| compound | space group | theory | mean electron effective mass [electron masses] |
|---|---|---|---|
| Ra2ZrWO6 | C2/c | ML-r²SCAN+U | 0.9 |
| Cs2Sc2P4S7O7 | C2 | ML-r²SCAN+rVV10 | 4 |
| SrAlC2S2N3 | C2/c | ML-r2SCAN meta-GGA | 1.7 |
| Sr$_2$GdMoO$_6$ | C2/m, no. 12 | ML-r²SCAN+U | 1.0 |